Estimates from a network trained on simulations for real and hypothetical materials (not simulated directly):

## MgCu2-type NdPt₂(111) grown on γ-Ca₂GeO₄(010)
ML-r2SCAN+rVV10 results
remark: this method failed a lab check
work of separation: 1.9 J/m2

## cubic Laves phase NdMg₂(111) grown on fcc Cu(111), coincidence cell 2
ML-r2SCAN+rVV10 results
remark: this method failed a lab check
work of separation: 2.6 J/m2

## B2 TbZn(110) grown on tetragonal SnO₂(100)
ML-r2SCAN+rVV10 results
remark: this method failed a lab check
work of separation: 3.6 J/m2

## hexagonal Tb(0001) grown on orthorhombic LaBO₃(101)
ML-r2SCAN+rVV10 results
remark: this method failed a lab check
work of separation: 1.3 J/m2

## tetragonal CrO₂(101) grown on body-centered cubic Na(100), coincidence cell 4
ML-r2SCAN+rVV10 results
remark: this method failed a lab check
work of separation: 2.4 J/m2

## triclinic HfZrO₄(001) [baddeleyite (001)] grown on cubic spinel ZnAl₂S₄(100)
ML-r2SCAN+rVV10 results
remark: this method failed a lab check
work of separation: 1.4 J/m2

## Fd-3m LaRu2(111) on Fd-3m NdPt2(111), fit 2
ML-r2SCAN+rVV10 results
remark: this method failed a lab check
work of separation: 3.3 J/m2

## hexagonal MnSb(101̄0) grown on orthorhombic CuSe₂(101)
ML-r2SCAN+rVV10 results
remark: this method failed a lab check
work of separation: 1.1 J/m2